# Values estimated by a neural network (not calculations)

ML-r2SCAN+rVV10 with HSE06 band edges run on Ta(110) [Im3̄m]/KYS₂(101̄4) [R3̄m] (remark: this method failed a lab check) finished: n-type SBH = 0.35 eV
ML-r2SCAN+rVV10 with HSE06 band edges run on ScSi(001) [Cmcm]/KPrO₂(101̄4) [R3̄m] (remark: this method failed a lab check; 4f levels left out) finished: n-type SBH = 1.26 eV
ML-r2SCAN+rVV10 with HSE06 band edges run on NbSi₂(101̄0) [P6₂22]/LiF(100) [Fm3̄m] (remark: this method failed a lab check) finished: n-type SBH = 4.63 eV
ML-r2SCAN+rVV10 with HSE06 band edges run on Pm-3m LaZn(110) on F-43m InP(100) (remark: this method failed a lab check) finished: n-type SBH = 0.25 eV
ML-r2SCAN+rVV10 with HSE06 band edges run on YH₂(111) [Fm3̄m]/SrZn₂P₂(0001) [P3̄m1] (remark: this method failed a lab check) finished: n-type SBH = 0.42 eV
ML-r2SCAN+rVV10 with HSE06 band edges run on Ti₅Te₄(110) [I4/m]/LaCuOS(001) [P4/nmm] (remark: this method failed a lab check) finished: n-type SBH = 1.73 eV
ML-r2SCAN+rVV10 with HSE06 band edges run on YSi₂(112̄0) [P6/mmm]/BaMg₂P₂(0001) [P3̄m1] (remark: this method failed a lab check) finished: n-type SBH = 0.52 eV
ML-r2SCAN+rVV10 with HSE06 band edges run on Pnma Ni2Si(001) on P3121 AlAsO4(01-12) (remark: this method failed a lab check) finished: n-type SBH = 1.64 eV
ML-r2SCAN+rVV10 with HSE06 band edges run on Pt₂Si(101) [I4/mmm]/AgGaS₂(101) [I4̄2d] (remark: this method failed a lab check) finished: n-type SBH = 1.17 eV
ML-r2SCAN+rVV10 with HSE06 band edges run on P63/mmc Ti(0001) on F-43m BP(111)A, fit 3 (remark: this method failed a lab check) finished: n-type SBH = 0.79 eV
ML-r2SCAN+rVV10 with HSE06 band edges run on Mo₅Si₃(100) [I4/mcm]/Te(101̄0) [P3₁21], lattice match 2 (remark: this method failed a lab check) finished: n-type SBH = 0.37 eV
ML-r2SCAN+rVV10 with HSE06 band edges run on TaO₂(100) [P4₂/mnm]/SrZn₂P₂(0001) [P3̄m1] (remark: this method failed a lab check) finished: n-type SBH = 0.84 eV
ML-r2SCAN+rVV10 with HSE06 band edges run on Pd₂Si(101̄0) [P6̄2m]/FeP₂(001) [Pnnm] (remark: this method failed a lab check) finished: n-type SBH = 0.81 eV
ML-r2SCAN+rVV10 with HSE06 band edges run on Pt(100) [Fm3̄m]/CsF(100) [Fm3̄m] (remark: this method failed a lab check) finished: n-type SBH = 4.18 eV
ML-r2SCAN+rVV10 with HSE06 band edges run on Ti₂O(0001) [P3̄m1]/ThOTe(001) [P4/nmm] (remark: this method failed a lab check) finished: n-type SBH = -0.30 eV
ML-r2SCAN+rVV10 with HSE06 band edges run on R-3m PtCoO2(0001) on R-3c Ga2O3(0001) (remark: this method failed a lab check) finished: n-type SBH = 0.64 eV